Estimates, from a fitted model

For each compound: ML-estimated fundamental band gap [electron volts]; ML-estimated atomic volume [Å³]
La0.9408Pr0.0192FeO3: 2.15, 12.12
Sc2Ba3Zn2S2O5: 3.60, 17.21
Fm-3m NaCs2ErI6: 3.95, 44.4
NiY2SrO5: 2.47, 13.00
Cd3AgP0.25Ta0.75S6: 2.16, 23.3
Dy3Al0.5SiS6.58Te0.42: 2.33, 21.4
Al2ZrBa8O14: 4.38, 17.18
RbVAs2O7: 2.26, 14.78